ML-DFT (r2SCAN) predicts that Ba8In3BiAs4O24 (space group Pnma) has a hole mass of 2.16 m_e.